A fitted model's guesses for materials that may not exist.

Crystal; Space group; Case; Method; Remark; Result
Cu₂LaGe; Pnma; (100) face; ML-r2SCAN; -; work function 2.76 eV
BL PtI₂; -; -; ML-r²SCAN+rVV10; this method failed a lab check; work of separation 0.313 J/m²
lanthanum orthoantimonate (LaSbO₄); I4₁/amd; Sb vacancy; ML-r²SCAN with HSE06 band edges; further charges may be stable; transition level above valence band (0/-1) 2.77 eV
Ni₇Zn₉Sr₂; Pmc2₁; -; ML-optB86b-vdW; -; energy of formation -0.20 eV per atom